Machine-learning estimates for possibly hypothetical materials.

Task: estimate the ML-r²SCAN+rVV10 result for LaTlCdHg3S6(011) in P21/c.
Answer: IP 5.53 eV

Task: estimate the ML-DFT-r2SCAN result for the (001) surface of Sr2Ca2Sb2O in I4/mmm.
Answer: IP 3.30 eV

Q: What does ML-DFT-r2SCAN give for Ca2GeTa2O9(100) in C2/c?
A: The IP is 6.79 eV.

Q: What does ML-DFT-r2SCAN give for the (010) surface of strontium tin oxide (Sr3SnO4) in Cmc21?
A: The IP is 3.60 eV.

Task: estimate the ML-DFT-r2SCAN result for the (011) surface of BaSrPb2O6 in Pmc21.
Answer: IP 5.11 eV

Q: What does ML-r²SCAN+rVV10 give for SnAsS(111) in Pnma?
A: The IP is 5.25 eV.

Q: What does ML-r²SCAN+D4 give for P2O5(001) in Pnma?
A: The IP is 9.69 eV.

Q: What does ML-r²SCAN+rVV10 give for the (23-52) surface of InTaCl3 in R-3?
A: The IP is 4.37 eV.

Q: What does ML-DFT-r2SCAN give for the (10-11) surface of Al2Te3 in R-3?
A: The IP is 5.58 eV.

Q: What does ML-r²SCAN+rVV10 give for the (10-10) surface of calcium platinum selenide (CaPtSe3) in P63/mmc?
A: The IP is 4.99 eV.

Task: estimate the ML-DFT-r2SCAN result for the (111) surface of barium lead titanium oxide (Ba2Pb2Ti3O10) in P-1.
Answer: IP 5.18 eV

Q: What does ML-r²SCAN+rVV10 give for the (100) surface of Cs2NpB2O7 in C2/c?
A: The IP is 4.08 eV.

Task: estimate the ML-DFT-r2SCAN result for NaAs5Sn2S8(001) in P-42m.
Answer: IP 5.24 eV

Task: estimate the ML-DFT-r2SCAN result for YAlSeO6(11-22) in P312.
Answer: IP 6.84 eV

Q: What does ML-DFT-r2SCAN give for Nb3V2SbN10(11-1) in P1?
A: The IP is 5.78 eV.

Q: What does ML-DFT-r2SCAN give for the (100) surface of AgInO2 in Pnma?
A: The IP is 5.58 eV.